In place of calculations or measurements, all entries below give a machine-learned model's estimate of what the named method would yield. Some random noise has been added.

Applied to S on Si's site next to Zn on Si's site in diamond cubic Si (Fd-3m), estimated hybrid DFT (HSE06) gives the binding energy (positive means attraction) for neutral defects as about 2.4 eV.
Based on estimated hybrid DFT (HSE06), the incremental interstitial binding energy for diamond cubic Si containing interstitial scandium attached to the vacancy-centred ZnV cluster (remark: all defects neutral) is estimated at 3.8 eV.
Turning to a vacancy decorated with one Sb on adjacent substitutional sites in diamond cubic Si (Fd3̄m) after capturing a single chlorine interstitial, the estimated hybrid DFT (HSE06) interstitial trapping energy (energy before capture minus energy after, neutral charge states throughout) amounts to 3.7 eV.
The binding energy of the complex (positive if bound) for neutral pair from neutral constituents obtained with estimated hybrid DFT (HSE06) for a Ta atom occupying a Si lattice site neighboring S in an interstitial position in zinc-blende SiGe (atomically ordered alloy) is about 2.3 eV.
Estimated trapping energy (energy released when the neutral cluster binds one more neutral interstitial) for the nickel interstitial added to a dopant-vacancy complex of composition C4V in diamond-cubic Ge (Fd-3m) (estimated hybrid DFT (HSE06)): about 1.7 eV.
System: a complex of a chromium interstitial defect and a hafnium-for-germanium substitution in zinc-blende Si₀.₅Ge₀.₅ (F4̄3m, #216, an ordered alloy); functional: estimated hybrid DFT (HSE06); binding energy (positive if they attract) (between neutral defects): 1.3 eV.
If you need the interstitial binding energy (relative to the existing neutral cluster and a distant neutral interstitial, positive if bound) for manganese at an interstitial site held at a monovacancy with three B substituted in its first shell in diamond-cubic Ge, estimated hybrid DFT (HSE06) gives 4.0 eV.
As for Ca on Ge's site next to Li on Ge's site in zinc-blende SiGe (F-43m, an ordered alloy), the binding energy of the complex (> 0 is attractive) for neutral pair from neutral constituents with estimated hybrid DFT (HSE06) comes out at about 2.7 eV.
In the estimated hybrid DFT (HSE06) description of the S2V complex in elemental silicon (Si) with interstitial molybdenum attached, the neutral-interstitial binding energy is 2.0 eV.
The estimated hybrid DFT (HSE06) value of the total vacancy-dopant binding energy for a vacant site bordered by one In and three As in substitutional positions in Si (silicon) (remark: all defects neutral) is 6.7 eV.
With exchange and correlation described by estimated hybrid DFT (HSE06), the complex binding energy (positive if bound) for neutral pair from neutral constituents for the silver-niobium pair (Ag_Ge–Nb_i) in zinc-blende Si0.5Ge0.5 (an ordered alloy) is 2.18 eV.
The estimated hybrid DFT (HSE06) functional places the complex binding energy (neutral pair from neutral constituents, positive means attraction) for the complex formed by a hydrogen substitutional on germanium and a magnesium substitutional on germanium in zinc-blende SiGe (ordered mixed crystal) at 1.4 eV.
For the overall cluster binding energy (all species neutral, positive when more stable than the fully separated parts) for a complex of one vacancy and four Si on adjoining lattice sites in germanium (Ge), the estimated hybrid DFT (HSE06) value is 0.47 eV.
Our estimated hybrid DFT (HSE06) estimate of the E_bind for neutral defects (> 0 is attractive) for the gold interstitial next to the gold interstitial in Ge is about 1.7 eV.
Next is the vacancy-palladium pair (V_Si–Pd_i) in diamond cubic elemental silicon (Fd-3m, cubic), where estimated hybrid DFT (HSE06) puts the pairing energy (neutral pair from neutral constituents, energy released on pairing) at 3.29 eV.
With estimated hybrid DFT (HSE06), the binding energy (positive means attraction) for neutral pair from neutral constituents for the complex formed by a C substitutional and a Ga substitutional in diamond-cubic Ge is 0.2 eV.
Question: For hafnium at an interstitial site bound to a dopant-vacancy complex of composition C2V in diamond cubic elemental silicon (remark: all defects neutral), what is the interstitial-to-cluster binding energy in estimated hybrid DFT (HSE06)? Answer: 5.6 eV.
Here the incremental interstitial binding energy for the defect in germanium made by adding a single chromium interstitial to a cluster of two Zn substituted next to a vacancy (remark: all defects neutral) is given by estimated hybrid DFT (HSE06) as about 1.72 eV.
